Pd2TlSe3 homobilayer | ML-r2SCAN+rVV10 (remark: this method failed a lab check) | interlayer separation energy: 0.526 J/m2
bilayer Cr3Te4 | ML-r2SCAN+rVV10 (remark: this method failed a lab check) | interlayer separation energy: 0.390 J/m2
Nb2OSe4 homobilayer | ML-r2SCAN+rVV10 (remark: this method failed a lab check) | interlayer separation energy: 0.315 J/m2
MgTl2Se6 homobilayer | ML-r2SCAN+rVV10 (remark: this method failed a lab check) | interlayer separation energy: 0.351 J/m2
MnCl2 homobilayer | ML-r2SCAN+rVV10 (remark: this method failed a lab check) | interlayer separation energy: 0.188 J/m2
TaNiTe2 homobilayer | ML-r2SCAN+rVV10 (remark: this method failed a lab check) | interlayer separation energy: 0.372 J/m2
bilayer PbBi2Te4 | ML-r2SCAN+rVV10 (remark: this method failed a lab check) | interlayer separation energy: 0.307 J/m2
bilayer MnSe2 | ML-r2SCAN+rVV10 (remark: this method failed a lab check) | interlayer separation energy: 0.316 J/m2